Machine-learning estimates, not calculations

film of tetragonal Mo<sub>5</sub>Ge<sub>3</sub>(110) on cubic HoN(100); ML-r2SCAN+rVV10 (remark: this method failed a lab check: work of separation); work of separation 2.52 J/m²
film of orthorhombic CoGe<sub>2</sub>(111) on cubic ZrCoBi(110); ML-r2SCAN+rVV10 (remark: this method failed a lab check: work of separation); work of separation 2.06 J/m²
film of cubic Mo(100) on tetragonal Pt<sub>3</sub>Ge(112); ML-r2SCAN+rVV10; work of separation 4.67 J/m²
Fm-3m HfC(100) on I4/mmm MoSi2(001); ML-r2SCAN+rVV10; work of separation 4.1 J/m²
film of orthorhombic BaGeO<sub>3</sub>(001) on cubic CsBr(110); ML-r2SCAN+rVV10; work of separation 0.38 J/m²
film of cubic ZrN(100) on orthorhombic Hf<sub>3</sub>AlN(001); ML-r2SCAN+rVV10; work of separation 2.57 J/m²
Pb(001) on CoSi(110) (FeSi structure); ML-r2SCAN+rVV10 (remark: this method has passed no lab check, and failed one on pairs that react); work of separation 1.25 J/m²
Ba(110) on AlN(10−10) (wurtzite structure); ML-r2SCAN+rVV10 (remark: this method failed its lab check); work of separation 1.58 J/m²
P-3m1 SiTe2(10-10) on C2/c NdNbO4(22-1); ML-r2SCAN+rVV10 (remark: this method failed a lab check: work of separation); work of separation 0.53 J/m²
film of cubic AcH<sub>2</sub>(110) on orthorhombic BiTi<sub>8</sub>O<sub>7</sub>(010); ML-r2SCAN+rVV10; work of separation 1.57 J/m²
La-terminated La<sub>2</sub>SiO<sub>5</sub>(010) (X1 oxyorthosilicate type) with a Pb(111) overlayer; ML-r2SCAN+rVV10 (remark: this method failed a lab check: a work of adhesion's change between two substrates); work of separation 0.59 J/m²
film of cubic LaS(100) on monoclinic TiO(20-1); ML-r2SCAN+rVV10; work of separation 1.1 J/m²